# Values estimated by a neural network for materials that may not exist

monoclinic Al2 Ba2 Ca1 P4 (C2/m), point defect Mg_Ca, in the growth that favours it most; ML-r2SCAN+rVV10 with HSE06 band edges (remark: further charges may be stable); formation energy with the Fermi level at midgap 0.39 eV